# Properties predicted by machine learning for materials that may not exist (not calculations)

crystal & functional & remark & mean coordination \\
\hline
amorphous Si35Ge10Se55 & ML-r²SCAN+rVV10 & a learned potential made the glass & 2.9 \\
amorphous titanium-tungsten-boron (70 at.% Ti, 11 at.% W and 19 at.% B) & ML-r²SCAN & a learned potential made the glass & 11.9 \\